Approximate values: calculated results with some random noise added.

This section concerns BiITe on WSeS (remark: this method failed a lab check: barrier for holes), whose valence band offset ΔEv (positive if lower in BiITe) in approximate r2SCAN+rVV10 with HSE06 band edges is about -0.2 eV.
If approximate r2SCAN+rVV10 with HSE06 band edges is used for the PbO/PtSeTe vdW heterojunction (remark: this method failed a lab check: barrier for holes), the resulting valence band offset ΔEv (positive if lower in PbO) is 1.04 eV.
For LaOCl on PtSeS (remark: this method failed a lab check: barrier for holes), the approximate r2SCAN+rVV10 with HSE06 band edges valence band offset ΔEv (positive if lower in LaOCl) is about 1.9 eV.
For the valence band offset ΔEv (positive if lower in MgCl₂) for the MgCl₂/phosphorene vdW heterojunction (remark: this method failed a lab check: barrier for holes), the approximate r2SCAN+rVV10 with HSE06 band edges value is 4.4 eV.
With the approximate r2SCAN+rVV10 with HSE06 band edges functional, the valence band offset ΔEv (positive if lower in InSe) for the InSe/ZrSe₂ vdW heterojunction (remark: this method failed a lab check: barrier for holes) works out to about -0.1 eV.
Result for the MoSeTe/ZrSeS vdW heterojunction (remark: unreliable, as it has next to no gap; this method failed a lab check: barrier for holes), approximate r2SCAN+rVV10 with HSE06 band edges level, valence band offset ΔEv (positive if lower in MoSeTe): -1.19 eV.
The predicted valence band offset ΔEv (positive if lower in arsenene) for the arsenene/SnSb₂Te₄ vdW heterojunction (remark: this method failed a lab check: barrier for holes), using approximate r2SCAN+rVV10 with HSE06 band edges, is 0.68 eV.
If approximate r2SCAN+rVV10 with HSE06 band edges is used for the W₀.₇₅Mo₀.₂₅Te₂/SnS vdW heterojunction (remark: this method failed a lab check: barrier for holes), the resulting valence band offset ΔEv (positive if lower in Mo₀.₂₅W₀.₇₅Te₂) is -0.5 eV.
When the AlOCl/InOBr vdW heterojunction (remark: this method failed a lab check: barrier for holes) is treated with approximate r2SCAN+rVV10 with HSE06 band edges, the valence band offset ΔEv (positive if lower in AlOCl) is about 1.06 eV.
According to approximate r2SCAN+rVV10 with HSE06 band edges, the valence band offset ΔEv (positive if lower in WSe₂) for the WSe₂/CdI₂ vdW heterojunction (remark: this method failed a lab check: barrier for holes) equals about -1.73 eV.
Result for the YOI/MoTe₂ vdW heterojunction (remark: this method failed a lab check: barrier for holes), approximate r2SCAN+rVV10 with HSE06 band edges level, valence band offset ΔEv (positive if lower in YOI): about 1.44 eV.
With exchange and correlation described by approximate r2SCAN+rVV10 with HSE06 band edges, the valence band offset ΔEv (positive if lower in MoSSe) for the MoSSe/antimonene vdW heterojunction (remark: this method failed a lab check: barrier for holes) is 0.95 eV.
According to approximate r2SCAN+rVV10 with HSE06 band edges, the valence band offset ΔEv (positive if lower in PbI₂) for PbI2 on ZrNI (remark: this method failed a lab check: barrier for holes) equals about 1.2 eV.
Result for the MoTe₂/InSe vdW heterojunction (remark: this method failed a lab check: barrier for holes), approximate r2SCAN+rVV10 with HSE06 band edges level, valence band offset ΔEv (positive if lower in MoTe₂): -1.4 eV.
With the approximate r2SCAN+rVV10 with HSE06 band edges functional, the valence band offset ΔEv (positive if lower in CdPSe₃) for CdPSe3 on WS2 (remark: this method failed a lab check: barrier for holes) works out to about 0.29 eV.
